Learned estimates of DFT results for real and hypothetical materials (not first-principles results)

Fm-3m NaCl(100) on F-43m BeSe(110); ML-r2SCAN+rVV10 with HSE06 band edges; E_v(film) - E_v(substrate) -2.46 eV